Values estimated by a neural network for real and hypothetical materials (not simulated directly):

* AlMoO2 (space group P2/c), (111) surface: ML-r2SCAN ΔE_H2O* (r2SCAN) -1.01 eV
* Cu3YbGe2(110) surface (space group Cmmm): ML-BEEF-vdW, on RPBE's structures ΔE_ads of H* (DFT, BEEF-vdW) -0.22 eV
* Sc2Y2GeSe3(10-1) surface (space group P1): ML-RPBE H adsorption energy (RPBE) 0.22 eV
* ScIr8W(100) surface (space group Cmmm): ML-r2SCAN ΔE_CO* (r2SCAN) -2.52 eV
* AgAu12Pt3Sn16 (space group P-3m1), (10-10) surface: ML-RPBE S adsorption energy (RPBE) -0.07 eV
* Al2Ag4La(114) surface (space group I4/mmm): ML-r2SCAN ΔE_H2O* (r2SCAN) -0.81 eV
* Sc2Ir2Ga (space group Immm), (001) surface: an ML model of the study of adsorption in HSE06+D4 (starting from r2SCAN's structures) ΔE_ads of H (HSE06-D4) -0.53 eV
* Mn2O5(001) surface (space group P4/mmm): ML-RPBE N adsorption energy (RPBE) 2.19 eV
* LaPd6ThSe4S4 (space group P23), (211) surface: ML-RPBE ΔE_OH* (RPBE) -0.72 eV
* Sb2PdI(110) surface (space group P4mm): an ML model of the study of adsorption in HSE06+D4 (starting from r2SCAN's structures) ΔE_ads of H (HSE06-D4) -0.06 eV
* CaBa2Sb2 (space group I4/mmm), (110) surface: ML-RPBE H adsorption energy (RPBE) 0.40 eV
* InCuDy(11-21) surface (space group P-62m): ML-RPBE H adsorption energy (RPBE) -0.75 eV
* Ni8Nd2B2H(010) surface (space group Cmm2): ML-r2SCAN r²SCAN adsorption energy of H -0.84 eV
* Ni5Si3(0001) surface (space group P6_3/mcm): ML-RPBE N adsorption energy (RPBE) 0.61 eV
* AgSbTe4(110) surface (space group Cmcm): an ML model of the study of adsorption in HSE06+D4 (starting from r2SCAN's structures) ΔE_ads of H (HSE06-D4) 0.34 eV
* In3ZnAu4Sr2(101) surface (space group P-4m2): ML-RPBE ΔE_CO* (RPBE) -0.40 eV
* W2SmCsO8(001) surface (space group C2/c): an ML model of the study of adsorption in HSE06 (starting from r2SCAN's structures) ΔE_ads(COOH) at the HSE06 level 0.45 eV
* Na2Al(OH)4Cl (space group P4/nmm), (001) surface: ML-RPBE H adsorption energy (RPBE) 1.82 eV
* CoFe2ScC(112) surface (space group P4/mmm): ML-r2SCAN ΔE_OH* (r2SCAN) -1.84 eV
* Au3Ni16(11-20) surface (space group R3): ML-BEEF-vdW, on RPBE's structures ΔE_ads of O* (DFT, BEEF-vdW) -0.11 eV
* AlNi3C(01-12) surface (space group R-3m): ML-RPBE O adsorption energy (RPBE) -0.53 eV
* scandium aluminate(11-20) surface (space group P-6m2): ML-RPBE H adsorption energy (RPBE) 0.95 eV
* Au5Hf(20-1) surface (space group C2/m): an ML model of the study of adsorption in HSE06 (starting from r2SCAN's structures) ΔE_ads(OH) at the HSE06 level -0.79 eV
* Au3Rh4IrCo4(112) surface (space group I4/mmm): ML-r2SCAN r²SCAN adsorption energy of H -0.64 eV